Surrogate-model predictions

| Formula | Functional | Remark | Result |
|---|---|---|---|
| tetragonal YSi2 (001) on Sb2AsS2 (20-1) | ML-estimated r2SCAN+rVV10 | this method failed a lab check: work of separation | interface separation energy 0.59 J/m² |
| cubic TaN (100) on TiO (20-1) | ML-estimated r2SCAN+rVV10 | - | interface separation energy 1.76 J/m² |
| WC (10-11) on CoSi2 (110) | ML-estimated r2SCAN+rVV10 | - | interface separation energy 4.12 J/m² |
| CoSn (20-21) on TiH2 (101) | ML-estimated r2SCAN+rVV10 | - | interface separation energy 2.03 J/m² |
| Li(110) on LaAlO3(11−20) (rhombohedral perovskite structure) | ML-estimated r2SCAN+rVV10 | this method failed a lab check: a work of adhesion's change between two substrates | work of interfacial separation per unit area 1.31 J/m² |
| B6P (10-11) on Bi2Se3 (0001) | ML-estimated r2SCAN+rVV10 | - | interface separation energy 1.04 J/m² |
| Co (0001)/KTaO3 (110) | ML-estimated r2SCAN+rVV10 | this method failed a lab check: a work of adhesion's change between two substrates | work of interfacial separation per unit area 1.12 J/m² |
| Cmcm TaB(001) on Pm-3m TmTl(111) | ML-estimated r2SCAN+rVV10 | - | interface separation energy 2.97 J/m² |
| SrSn (010) on rhombohedral Ga2O3 (10-11) | ML-estimated r2SCAN+rVV10 | this method failed a lab check: work of separation | interface separation energy 1.45 J/m² |
| SrGa2Te4 (010) on TiO2 (110) (P4_2/mnm) | ML-estimated r2SCAN+rVV10 | - | interface separation energy 0.46 J/m² |
| ZrSi (010) on ErAs (100) | ML-estimated r2SCAN+rVV10 | - | interface separation energy 1.38 J/m² |
| ZrRu (110) on RuAl2 (001) | ML-estimated r2SCAN+rVV10 | this method failed a lab check: work of separation | interface separation energy 3.84 J/m² |